Surrogate-model predictions

According to ML-estimated HSE06, the Al_C-Ti_C pair in 4H-SiC has a binding energy (positive if they attract) (Fermi level at the valence band's top) of 0.22 eV. At the ML-estimated HSE06 level, O at an interstitial site and one Lu atom in place of a host Hf atom side by side in baddeleyite-type HfO2 (remark: shallow levels aren't counted) shows a transition level above valence band (0/-1) of 1.22 eV. At the estimated HSE06 level, Se on O's site next to W on Al's site in α-Al2O3 [R-3c] (remark: shallow levels aren't counted) shows a 0/-1 charge-state transition energy above the VBM of 6.41 eV.